an ML model of a learned potential gives TiGeOxNy glass (Ti:Ge = 52:48, O:N = 64:36) a density (d) of 4.24 g/cm^3.
an ML model of a learned potential gives amorphous Ge23Ga6Si11Te47Se13 a density (d) of 4.77 g/cm^3.
an ML model of a learned potential predicts that amorphous Sb76Ta24 oxide has a density (d) of 5.02 g/cm^3.
an ML model of a learned potential predicts that As0.2Sb0.35Se0.45 glass has a density (d) of 5.13 g/cm^3.
an ML model of a learned potential predicts that As0.08Sb0.21Se0.51S0.2 glass has a density (d) of 4.45 g/cm^3.
an ML model of a learned potential predicts that Si0.59Mg0.18La0.14Al0.09O1.705 glass has a density (d) of 3.07 g/cm^3.
an ML model of a learned potential predicts that amorphous As63Ta23Al14 oxynitride with 11% N has a density (d) of 4.62 g/cm^3.
an ML model of a learned potential predicts that Ti0.48Ta0.33Si0.19O2.165 glass has a density (d) of 4.77 g/cm^3.
an ML model of a learned potential gives AlSiOxNy glass (Al:Si = 75:25, O:N = 66:34) a density (d) of 2.92 g/cm^3.
an ML model of a learned potential predicts that Si0.44Ta0.41La0.15O2.13 glass has a density (d) of 4.98 g/cm^3.
an ML model of a learned potential predicts that Ge0.35Sb0.08Te0.38Se0.19 glass has a density (d) of 5.21 g/cm^3.
an ML model of a learned potential predicts that SiLaMgOxNy glass (Si:La:Mg = 71:18:11, O:N = 86:14) has a density (d) of 3.30 g/cm^3.